About these data: all values are estimated by a machine-learned model of the named method and are neither calculated nor measured. Some random noise has been added.

When the vacancy–Sb complex (v_La–Sb_O) in A-lanthanum(III) oxide is treated with ML-estimated hybrid DFT (HSE06), the association energy for neutral pair from neutral constituents (positive if bound) is about 4.09 eV.
Question: For Ag on C's site next to Li on C's site in C (Fd-3m), what is the pair binding energy (neutral pair from neutral constituents, positive = bound) in ML-estimated hybrid DFT (HSE06)? Answer: about 7.11 eV.
When Pd (001) on NbN (001) with 4.1 atoms/nm² of C trapped beneath the film (remark: this method has passed no lab check, and failed one on pairs that react) is treated with ML-estimated r2SCAN+rVV10, the work of separation after relaxation is 2.0 J m⁻².
Method: ML-estimated hybrid DFT (HSE06); property: pair binding energy (energy released on pairing) for neutral pair from neutral constituents; structure: the Ti vacancy complexed with a Cl atom occupying an O lattice site in rutile (TiO2); value: 4.7 eV.
Note on interstitial Sc in the interfacial region of Lu0.8Nb0.2O1.7/Ge (001) (remark: an idealized interface; a learned potential made the glass): best-site segregation energy with ML-estimated DFT (r2SCAN) is -5.2 eV.
